crystal & space group & case & functional & remark & result \\
\hline
Ca3WO6 & R3 & - & ML-HSE06 & - & predicted band gap 4.98 eV \\
Sr$_{3}$SnO$_{4}$ & P$\bar{1}$ & - & ML-r²SCAN & - & mean electron effective mass 0.74 electron masses \\
Ag2CdSnSe3S & Cm & Cl on S's site, in the growth that favours it most & ML-r2SCAN+rVV10 with HSE06 band edges & further charges may be stable & formation energy with Fermi level in mid gap 0.72 eV \\
Ba$_{2}$SrSnSe$_{4}$ & P2/m & Ba_Sn + Sn_Ba antisite pair, charge: 0 & ML-r2SCAN+rVV10 & - & energy to exchange two nearby atoms -0.28 eV \\
GaPt on top of amorphous HfO$_{2}$ & - & - & ML-r²SCAN & a learned potential made the glass & unrelaxed work of separation 1.25 J/m² \\
Al$_{0.8125}$Ga$_{0.1875}$P$_{0.375}$Sb$_{0.625}$/InAs heterojunction, (001) orientation, at the in-plane lattice constant of GaSb & - & - & ML-HSE06 with spin–orbit coupling & this method failed a lab check & hole barrier from the first layer into the second 0.15 eV \\
KMgP$_{3}$O$_{9}$ & P$\bar{6}$c2 & O-site F, in the growth that favours it most & ML-r2SCAN with HSE06 band edges & further charges may be stable & formation energy with Fermi level in mid gap 1.26 eV \\
a-Pb$_{0.33}$Ge$_{0.32}$Se$_{0.27}$S$_{0.08}$ & - & - & ML-r2SCAN with HSE06's shift & a learned potential made the glass; this method failed a lab check & predicted Tauc gap 0.70 eV \\